These calculated values have been blurred a little, so none is exact.

As for a S-for-O substitution (S_O) in monoclinic HfO2 (P21/c) (remark: the host may rearrange around S_O(+6); S_O(+6) may not be converged), the E(+6/+4) - E_VBM with approximate HSE06 comes out at about 1.2 eV.
Applied to Al on Si's site next to Hf on Si's site in α-quartz SiO2 (P3221) (remark: the host may rearrange around Al_Si–Hf_Si(+1)), approximate HSE06 gives the E(+1/0) - E_VBM as about 0.29 eV.
When a Hf-for-Si substitution adjacent to a F interstitial (Hf_Si–F_i) in α-quartz SiO2 (remark: Hf_Si–F_i(+1) can rearrange into a lower defect; the host may rearrange around Hf_Si–F_i(0); Hf_Si–F_i can rearrange into a lower defect; the host may rearrange around Hf_Si–F_i(+1)) is treated with approximate PBE0, the E(+1/0) - E_VBM is about 1.45 eV.
In the case of N on O's site in MgO (Fm-3m), the E(+1/0) - E_VBM from approximate PBE0 is about 1.7 eV.
The predicted E(-3/-4) - E_VBM for a W-for-Hf substitution adjacent to the Zr vacancy (W_Hf–V_Zr) in HfZrO4 (Pc, an ordered alloy) (remark: a level of W_Hf–v_Zr may be missing), using approximate HSE06, is about 4.1 eV.
For B on Si's site next to interstitial Cu in alpha-quartz SiO2 (P3221) (remark: the host may rearrange around B_Si–Cu_i(-2)), the E(0/-2) - E_VBM expected from approximate HSE06 is about 6.55 eV.
For interstitial H next to interstitial N in 4H-SiC (P63mc), we find the approximate HSE06 E(+1/0) - E_VBM to be 0.78 eV.
This section concerns a C-for-Si substitution adjacent to a Mg-for-Si substitution (C_Si–Mg_Si) in β-Si3N4 (remark: some electrons of C_Si–Mg_Si(-4) may be the host's own; C_Si–Mg_Si(-4) may not be converged), whose E(-2/-4) - E_VBM in approximate HSE06 is about 4.65 eV.
The approximate HSE06 number for the E(+5/+3) - E_VBM of a C-for-O substitution adjacent to an Y-for-Zr substitution (C_O–Y_Zr) in HfZrO4 (Pc, an ordered alloy) (remark: C_O–Y_Zr(+5) has rearranged away from the named sites; C_O–Y_Zr(+5) may not be converged; the host may rearrange around C_O–Y_Zr(+3)) is 3.3 eV.
Entry for a Si-for-Al substitution adjacent to the O vacancy (Si_Al–V_O) in theta-Al2O3 (remark: Si_Al–v_O(-4) can rearrange into a lower defect; some electrons of Si_Al–v_O(-4) may be the host's own; Si_Al–v_O(-4) may not be converged): approximate HSE06 E(-1/-4) - E_VBM = 6.57 eV.
The table lists the approximate HSE06 E(+2/+1) - E_VBM for a Cl-for-O substitution adjacent to a Zn-for-Al substitution (Cl_O–Zn_Al) in corundum (Al2O3) as 0.72 eV.
